The numbers that follow are not calculations or measurements: all are machine-learned estimates of what the specified method would give. Some random noise has been added.

For reference, the surrogate DFT (r2SCAN) work of adhesion (energy per area to part the interface into relaxed surfaces, leaving the impurity where the energy is lower) for an interface holding 8.3 oxygen atoms per square nanometre between Pt(111) and Pt-ended PtCoO2(0001) (remark: not checked against measurements) is about 2.4 J/m^2.
The surrogate r2SCAN+rVV10 value of the film-substrate work of separation (including relaxation, with the impurity remaining on the surface where it is more stable) for the Cu(111)/TeO2(101) junction incorporating fluorine impurities at 8.1e14 cm⁻² (remark: this method failed a lab check: a work of adhesion's change between two substrates) is 0.6 J/m^2.
Density functional theory with surrogate r2SCAN+rVV10 puts the relaxed adhesion energy (work per area to split the interface, minimized over which surface keeps the impurity) for a film of TiN(001) on BaO-ended BaTiO3(001) with a sheet density of 2.5e14 nitrogen atoms per cm² at the interface (remark: this method failed a lab check: a work of adhesion's change between two substrates) at 0.82 J/m^2.
The relaxed film-substrate work of separation obtained with surrogate r2SCAN+rVV10 for N-ended ε-TaN-type TaN(11-21) covered first with 8.6 chlorine atoms per square nanometre and then with Cr(110) (remark: this method has passed no lab check, and failed one on pairs that react) is about 0.40 J/m^2.
With exchange and correlation described by surrogate r2SCAN+rVV10, the relaxed adhesion energy (work per area to split the interface, minimized over which surface keeps the impurity) for Au(111) on Ta-ended Ta2N(0001) with aluminum at 0.38 monolayer coverage trapped beneath the film (remark: this method has passed no lab check, and failed one on pairs that react) is about 3.44 J/m^2.
In the case of TiN(001)/LaAlO3(11-20) with 8.7e14 sulfur atoms per square centimetre between film and substrate (remark: not checked against measurements), the relaxed separation work (lower of the values for leaving the impurity on the film or on the substrate) from surrogate DFT (r2SCAN) is about 0.2 J/m^2.
With the surrogate DFT (r2SCAN) functional, the relaxed work of adhesion for Pd(001)/TaN-ended tungsten carbide-type TaN(10-11) with oxygen at an areal density of 3.3 nm^-2 between film and substrate (remark: not checked against measurements) works out to 1.49 J/m^2.
With surrogate r2SCAN+rVV10, the work of adhesion (energy per area to part the interface into relaxed surfaces, leaving the impurity where the energy is lower) for the Cu(111)-on-RhSi(001) interface carrying a sheet density of 4.6e14 chlorine atoms per cm² (remark: this method has passed no lab check, and failed one on pairs that react) is 0.7 J/m^2.
For Sb(0001) bonded to Sc2O3(110) with nitrogen at an areal density of 4.4 nm^-2 in between (remark: this method failed a lab check: a work of adhesion's change between two substrates), the impurity-modified work of separation at the surrogate r2SCAN+rVV10 level of theory is 0.4 J/m^2.
Surrogate DFT (r2SCAN) impurity-modified work of separation for NbN(110) coated with W(110), with hydrogen at 9.7 atoms per nm² at the boundary (remark: not checked against measurements): 2.7 J/m^2.
We consider an interface holding nitrogen at a coverage of 0.62 ML between Ag(111) and Ta3N5(110) (remark: this method failed its lab check), for which the surrogate r2SCAN+rVV10 relaxed work of separation is 0.43 J/m^2.
The surrogate r2SCAN+rVV10 data give the relaxed work of adhesion for the Tl(0001)/W2C(111) interface after the addition of 8.2 atoms of fluorine per square nanometre (remark: this method has passed no lab check, and failed one on pairs that react) as 0.90 J/m^2.
Note that the surrogate DFT (r2SCAN) relaxed work of adhesion for baddeleyite-type ZrO2(-111) covered first with oxygen impurities at 1.4e15 cm⁻² and then with Ru(0001) (remark: not checked against measurements) is 0.52 J/m^2.
For a layer of Ca(111) on a substrate of TiSi(210) with 2.1 atoms of boron per square nanometre sandwiched between them (remark: this method has passed no lab check, and failed one on pairs that react), the film-substrate work of separation (including relaxation, with the impurity remaining on the surface where it is more stable) expected from surrogate r2SCAN+rVV10 is 2.16 J/m^2.
Surrogate DFT (r2SCAN) puts the separation energy per unit area (after relaxation, impurity kept on the side that minimizes the energy) for a film of Pt(111) on Ti-ended Ti2AlC(0001) with 0.67 ML of oxygen at the interface (remark: not checked against measurements) at 0.3 J/m^2.
